## C$_{8}$H$_{5}$LiO$_{4}$ [P2$_{1}$/c, no. 14]
ML-r2SCAN+rVV10 results
electron effective mass: 5.4 m0

## Al$_{2}$BiSb [R3m, no. 160]
ML-r2SCAN+rVV10 results
electron effective mass: 0.086 m0

## Lu$_{2}$O$_{6}$SrTi [R3, no. 146]
ML-r2SCAN results
electron effective mass: 11.8 m0

## C$_{13}$H$_{15}$FN$_{2}$O$_{2}$ [C2/c, no. 15]
ML-r2SCAN results
electron effective mass: 6.1 m0

## Cr$_{2}$MgO$_{12}$Ti$_{4}$ [R3m, no. 160]
ML-r2SCAN+U results
electron effective mass: 3.2 m0

## C$_{12}$H$_{23}$N$_{2}$P [Cmc2$_{1}$, no. 36]
ML-r2SCAN+rVV10 results
electron effective mass: 3.2 m0

## LiO [P-3m1]
ML-r2SCAN+rVV10 results
electron effective mass: 0.86 m0

## ClGaO [P2$_{1}$/c, no. 14]
ML-r2SCAN results
electron effective mass: 0.42 m0

## BaMo$_{2}$O$_{11}$Se$_{2}$ [P-1, no. 2]
ML-r2SCAN+rVV10 results
electron effective mass: 6.6 m0

## Ca$_{8}$In$_{16}$O$_{31}$S [R3m, no. 160]
ML-r2SCAN results
electron effective mass: 0.33 m0

## Sr3ScMn5Fe2S6O12 [P1]
ML-r2SCAN+U results
electron effective mass: 5.3 m0

## NaSr3NbO6 [R-3c]
ML-r2SCAN results
electron effective mass: 1.73 m0

## F$_{22}$Fr$_{2}$Hg$_{3}$K$_{6}$Pb$_{4}$ [C2/m, no. 12]
ML-r2SCAN results
electron effective mass: 1.10 m0

## LaMg$_{3}$Sb$_{3}$ [R-3, no. 148]
ML-r2SCAN+rVV10 results
electron effective mass: 0.59 m0

## ordered BaSe$_{0.5}$Te$_{0.5}$ [R-3m, no. 166]
ML-r2SCAN+rVV10 results
electron effective mass: 0.40 m0

## Tm4TaP3S12O4 [P-1]
ML-r2SCAN results
electron effective mass: 3.2 m0